Estimated by a model fitted to DFT

{"compound": "α-SnO", "space_group": "P4/nmm", "system": "Cd on Sn's site next to P on Sn's site", "method": "estimated HSE", "binding energy of the complex ((Cd_Sn–P_Sn)[-] formed from Cd_Sn[2-] + P_Sn[+], positive means attraction) [eV]": 0.73}
{"compound": "zinc-blende GaP", "space_group": "F-43m", "system": "interstitial Be next to interstitial K", "method": "ML-HSE", "binding energy of the complex ((Be_i–K_i)[+] formed from Be_i[0] + K_i[+], positive means attraction) [eV]": 0.34}
{"compound": "CuAu-type In0.5Ga0.5As", "system": "beryllium–aluminum defect pair (Be_In–Al_In), an ordered alloy", "method": "surrogate HSE", "binding energy of the complex ((Al_In–Be_In)[-] formed from Al_In[0] + Be_In[-], positive means attraction) [eV]": -0.07}
{"compound": "wurtzite GaN", "space_group": "P63mc", "system": "Sn on Ga's site next to Ti on Ga's site", "method": "ML-HSE", "binding energy of the complex ((Sn_Ga–Ti_Ga)[2+] formed from Sn_Ga[+] + Ti_Ga[+], positive means attraction) [eV]": -0.42}
{"compound": "2H-MoS2", "system": "cobalt–vacancy defect pair (Co_i–V_S)", "method": "ML-HSE", "binding energy of the complex ((V_S–Co_i)[-] formed from V_S[-] + Co_i[0], positive means attraction) [eV]": 1.63}
{"compound": "rutile SnO2", "system": "niobium–magnesium defect pair (Nb_Sn–Mg_Sn)", "method": "ML-predicted HSE", "binding energy of the complex ((Mg_Sn–Nb_Sn)[-] formed from Mg_Sn[2-] + Nb_Sn[+], positive means attraction) [eV]": 1.39}
{"compound": "4H-SiC", "system": "platinum–beryllium defect pair (Pt_Si–Be_Si)", "method": "ML-estimated HSE", "binding energy of the complex ((Be_Si–Pt_Si)[+] formed from Be_Si[0] + Pt_Si[+], positive means attraction) [eV]": 0.93}
{"compound": "ferroelectric orthorhombic HfO2", "system": "tellurium–fluorine defect pair (Te_O–F_O)", "method": "ML-estimated HSE", "binding energy of the complex ((F_O–Te_O)[7+] formed from F_O[+] + Te_O[6+], positive means attraction) [eV]": -0.71}
{"compound": "cubic Sc2O3", "space_group": "#206", "system": "phosphorus–carbon defect pair (P_Sc–C_O)", "method": "ML-estimated HSE", "binding energy of the complex ((C_O–P_Sc)[0] formed from C_O[2-] + P_Sc[2+], positive means attraction) [eV]": 3.6}
{"compound": "diamond-cubic Ge", "space_group": "Fd-3m", "system": "interstitial Be next to interstitial H", "method": "ML-HSE", "binding energy of the complex ((Be_i–H_i)[+] formed from Be_i[0] + H_i[+], positive means attraction) [eV]": 1.74}
{"compound": "InGaZnO4", "space_group": "#10", "system": "vanadium interstitial neighboring the nitrogen interstitial, an ordered alloy", "method": "ML-HSE", "binding energy of the complex ((N_i–vanadium_i)[4+] formed from N_i[+] + vanadium_i[3+], positive means attraction) [eV]": -0.53}
{"compound": "cubic Y2O3", "system": "germanium–arsenic defect pair (Ge_Y–As_O)", "method": "ML-estimated HSE", "binding energy of the complex ((As_O–Ge_Y)[4+] formed from As_O[3+] + Ge_Y[+], positive means attraction) [eV]": 1.33}